Calculated results with some random noise added

monoclinic HfO2, Y_Hf substitutional defect directly beside substitutional Ti on the Hf site by approximate HSE06 (remark: the host may rearrange around Ti_Hf–Y_Hf(+1)) => transition level above valence band (+1/0) -0.01 eV
sapphire (Al2O3), C on Al's site next to Mg on Al's site by approximate HSE06 => binding energy (positive if they attract) (between neutral defects) 4.92 eV
monoclinic ZrO2 [P21/c], Ga in place of one Zr atom next to Ta replacing a Zr atom by approximate HSE06 => defect-pair binding energy for Ga_Zr(-1) + Ta_Zr(+1) → Ga_Zr–Ta_Zr(0) 0.01 eV
α-quartz SiO2, nearest-neighbour configuration of As at a site normally held by Si and Ga occupying one Si site by approximate HSE06 => fixed-charge binding energy (q = +1) 0.41 eV
4H-SiC, vanadium-on-Si substitution complexed with a Ge-on-Si substitution by approximate HSE06 => pairing energy (Ge_Si× + vanadium_Si× ⇌ (Ge_Si-vanadium_Si)×, energy cost of separating the pair) 0.11 eV
wurtzite GaN, S on N's site next to interstitial F by approximate HSE06 (remark: the host may rearrange around S_N–F_i(+2); F_i can rearrange into a lower defect) => association energy for S_N(+1) + F_i(+1) → S_N–F_i(+2) 0.81 eV
wurtzite AlN, substitutional S on the N sublattice beside a Ga atom occupying an Al site by approximate HSE06 => energy of the +1/0 transition above the valence band top 5.34 eV
HfZrO4 [Pc], Al on Hf's site next to C on O's site, an ordered alloy by approximate HSE06 => 0/-3 ionization level above the VBM 3.43 eV